Compound	Symmetry	System	Functional	Specific surface energy [J/m2]
(001)-oriented Os7In32CrSe24 surface	P1, #1	-	ML-r²SCAN+rVV10	0.65
HgTi5S8	C2/m	(101) surface	ML-r²SCAN	0.37
(0001)-oriented RbScO2 surface	R-3m, #166	-	ML-r²SCAN	0.63
(10-11)-oriented Y4Ti3PbO14 surface	R-3m, #166	-	ML-r²SCAN	1.23
(10-14)-oriented GdBiS3 surface	R3c, #161	-	ML-r²SCAN+rVV10	0.66
(332)-oriented Zr2Sn surface	I4/mcm, #140	-	ML-r²SCAN	1.63
(0001)-oriented Bi8Se3 surface	R-3m, #166	-	ML-r²SCAN	0.14
(01-12)-oriented AgBW2O8 surface	P3221, #154	-	ML-r²SCAN	0.34
(100)-oriented NiSc5O9 surface	C2221, #20	-	ML-r²SCAN+U	1.49
SrCN2	R-3c	(41-50) surface	ML-r²SCAN	0.49
(100)-oriented WNiPt surface	C2/c, #15	-	ML-r²SCAN	2.59
(0001)-oriented Au6GaSn surface	R-3m, #166	-	ML-r²SCAN	0.61